Learned estimates of DFT results for materials that may not exist (not simulated directly)

Ag3HgI3(20-1) surface (space group C2/m) was studied in ML-r²SCAN+rVV10, where its ionisation energy equals 5.7 eV.
Ta2Ru3Er5 (space group P-4m2) was studied in ML-r²SCAN, where its plasma frequency equals 2.5 eV.
Within ML-r²SCAN, CuPt4Pd (space group P4/mmm) is found to have a plasma frequency of 6.6 eV.
Within ML-r²SCAN, Y2TiNiRuAu (space group P3m1) is found to have a bulk elastic modulus of 116 GPa.
magnesium orthotellurate(21-31) surface (space group R-3) was studied in ML-r²SCAN+U, where its surface energy equals 1.5 J m-2.
manganese silicide (space group P2_13) was studied in ML-r²SCAN, quasi-harmonic to first order, where its α_V/3 at room temperature (r2SCAN) equals 10 ppm/K.
Within an ML model of a dielectric-dependent hybrid + SOC, the junction between BiAl0.5Sc0.5O3 and NaSbO3, coherently strained to (001)-oriented NdGaO3 (remark: this method failed a lab check) is found to have a CBO (NaSbO3 relative to BiAl0.5Sc0.5O3) of -1.4 eV.
Within ML-r²SCAN, a neutral V_Se center in BaAgSe2 (space group Cmcm) (Se-rich) is found to have a formation energy of 0.8 eV.
GaNi3Pt2(110) surface (space group I-43m) was studied in ML-r²SCAN, where its surface energy equals 1.8 J m-2.
Bi vacancy migration in Bi2OTe2 (space group P4/nmm) (ion charge: 3, path: the easiest) was studied in ML-r²SCAN+rVV10 on a learned potential's paths, where its activation barrier for hopping equals 0.9 eV.
An Al_i center in AlSi4C4N (space group P3m1) was studied in ML-HSE06 (remark: further charges may be stable), where its (0/-) charge transition level above the VBM equals 3.0 eV.
A H_i center in Zn7P10 (space group Fdd2) (in the growth that favours it most) was studied in ML-r²SCAN with HSE06 band edges (remark: further charges may be stable), where its midgap formation energy equals 1.1 eV.